* ScSi2 (Fd-3m), (100) surface: ML-r²SCAN vacuum work function 4.20 eV
* AuV2S4 (Cm), (110) surface: ML-r2SCAN+rVV10 vacuum work function 5.56 eV
* orthorhombic KMg₅Pt₂ (Immm), (011) face: ML-r2SCAN+rVV10 vacuum work function 2.71 eV
* tetragonal AlB₂Co₂ (P4/mbm), (100) face: ML-r²SCAN vacuum work function 4.66 eV
* tetragonal Ge₃Mo₅ (I4/mcm), (001) face: ML-PBEsol vacuum work function 4.29 eV
* ScCuIn (P-6m2), (11-20) surface: ML-r²SCAN vacuum work function 4.21 eV
* monoclinic Hf₁₀P₂Sb₁₀Si₃V₁₅ (P2/m), (101̄) face: ML-r2SCAN+rVV10 vacuum work function 4.13 eV
* trigonal AlH₂Sc₂ (P3̄m1), (112̄0) face: ML-r²SCAN vacuum work function 3.13 eV
* cubic MnPt₃ (Pm3̄m), (221) face: ML-r²SCAN vacuum work function 4.90 eV
* TiV3C4 (P-3m1), (10-10) surface: ML-r²SCAN vacuum work function 3.97 eV
* cubic Nb₁₃SSe (F4̄3m), (111) face: ML-RPBE vacuum work function 3.64 eV
* orthorhombic GaIn₅Zr₆ (Immm), (100) face: ML-r²SCAN vacuum work function 4.03 eV